Approximate values from a learned model for possibly hypothetical materials:

Sn₂LiKTe₃ (space group P6₃/mmc) by ML-r²SCAN → B0 28 GPa
Ta₆Si₂O₁₁ (space group P3̄m1) by ML-r²SCAN → B0 222 GPa
Sc₄BP₃ (space group Cmmm) by ML-r²SCAN → B0 104 GPa
RhCu₄Co₃Mg₈N₈ (space group Pmmm) by ML-r²SCAN → B0 132 GPa
Hf2GeN4 (space group Fd-3m) by ML-r²SCAN → B0 226 GPa
Pt₅IrLa₈ (space group P2₁) by ML-r²SCAN → B0 63 GPa
Ga₂MnNb₆ (space group P6̄2m) by ML-r²SCAN → B0 171 GPa
Ni₉Nb₂Mg (space group R3̄m) by ML-r²SCAN → B0 202 GPa
SnGaRh₃Ca (space group P6̄m2) by ML-r²SCAN → B0 133 GPa
CdEr₂Ge₂ (space group P4/mbm) by ML-r²SCAN → B0 84 GPa
AgMgScP₂ (space group P3m1) by ML-r2SCAN+rVV10 → B0 88 GPa
BiNi₄Sb₁₂ (space group Im3̄) by ML-r²SCAN → B0 80 GPa